Machine-learning estimates, not calculations

Zr(0001)/YNi2(111)
functional: estimated r²SCAN+rVV10
interface separation energy: 3.29 J/m²

F-43m GaAs(100) on Fdd2 Au2O3(110)
functional: estimated r²SCAN+rVV10
interface separation energy: 3.89 J/m²

MoP2(021)/MoP(0001)
functional: estimated r²SCAN+rVV10
interface separation energy: 4.13 J/m²

PdTe(10-11)/NaCl(100)
functional: estimated r²SCAN+rVV10
remark: this method failed a lab check: work of separation
interface separation energy: 0.23 J/m²

PdCu3(111)/Hf3Al3C5(0001)
functional: estimated r²SCAN+rVV10
interface separation energy: 3.53 J/m²

I4/mmm Ca4Sb2O(001) on R-3m RbLuS2(0001)
functional: estimated r²SCAN+rVV10
interface separation energy: 0.22 J/m²

HgIn(01-12)/Sr3SiO(100)
functional: estimated r²SCAN+rVV10
remark: this method failed a lab check: work of separation
interface separation energy: 1.42 J/m²

P21/m MoTe2(001) on I4/mcm Ni2B(211)
functional: estimated r²SCAN+rVV10
interface separation energy: 1.35 J/m²

Cmmm Nb5B6(010) on F-43m CdTe(111)B
functional: estimated r²SCAN+rVV10
remark: this method failed a lab check: work of separation
interface separation energy: 2.39 J/m²

Ta(110)/AgScO2(0001)
functional: estimated r²SCAN+rVV10
remark: this method failed a lab check: work of separation
interface separation energy: 2.49 J/m²

I41/amd Sn(101) on P-6m2 MoP(0001)
functional: estimated r²SCAN+rVV10
interface separation energy: 4.04 J/m²

LaCd(110)/ZnSe(100)
functional: estimated r²SCAN+rVV10
remark: this method failed a lab check: work of separation
interface separation energy: 1.54 J/m²

Zr3AlN(001)/Ag(111)
functional: estimated r²SCAN+rVV10
interface separation energy: 2.34 J/m²

K(100)/TiTc(100)
functional: estimated r²SCAN+rVV10
interface separation energy: 1.08 J/m²

Fe2B(101)/ErAs(100)
functional: estimated r²SCAN+rVV10
interface separation energy: 2.19 J/m²

Zr3AlN(001)/CaTi2O4(010)
functional: estimated r²SCAN+rVV10
interface separation energy: 2.75 J/m²

ZrSiO4(101)–AgMg(110) interface
functional: estimated r²SCAN+rVV10
remark: this method failed a lab check: a work of adhesion's change between two substrates
work of interfacial separation per unit area: 1.44 J/m²

Cu(110)/α-W(111)
functional: estimated r²SCAN+rVV10
interface separation energy: 4.16 J/m²

WN(10-12)/NiB(111)
functional: estimated r²SCAN+rVV10
interface separation energy: 4.53 J/m²

Pt(001) on ZnTiO3(10−14) (ilmenite structure)
functional: estimated r²SCAN+rVV10
remark: this method failed a lab check: a work of adhesion's change between two substrates
work of interfacial separation per unit area: 1.3 J/m²

ZrSi(111)/Al(111)
functional: estimated r²SCAN+rVV10
interface separation energy: 2.13 J/m²

AuSn(0001)/MoSi2(110)
functional: estimated r²SCAN+rVV10
interface separation energy: 2.34 J/m²

PtAs2(100)/CsCl(110)
functional: estimated r²SCAN+rVV10
interface separation energy: 0.28 J/m²

CuAl(11-2)/MoGe2(001)
functional: estimated r²SCAN+rVV10
interface separation energy: 3.28 J/m²

CoSn2(100)/hexagonal GaN(0001)B
functional: estimated r²SCAN+rVV10
remark: this method failed a lab check: work of separation
interface separation energy: 2.68 J/m²

Ta3AlC2(0001)/Sm2O2S(0001)
functional: estimated r²SCAN+rVV10
remark: this method failed a lab check: work of separation
interface separation energy: 2.66 J/m²

Mo5Si3(110)/NbP(001)
functional: estimated r²SCAN+rVV10
interface separation energy: 4.64 J/m²

V(111)/CaAgAs(10-10)
functional: estimated r²SCAN+rVV10
remark: this method failed a lab check: work of separation
interface separation energy: 3.24 J/m²

Ibam SiS2(010) on Pm-3m CsPbCl3(100)
functional: estimated r²SCAN+rVV10
interface separation energy: 0.3 J/m²

WS2(0001)/Zn2PN3(100)
functional: estimated r²SCAN+rVV10
interface separation energy: 0.43 J/m²

Ibam Ba2ZnAs2(010) on Pn-3m Ag2O(110)
functional: estimated r²SCAN+rVV10
interface separation energy: 1.73 J/m²

NdRhO3(001)/CaS(100)
functional: estimated r²SCAN+rVV10
interface separation energy: 0.98 J/m²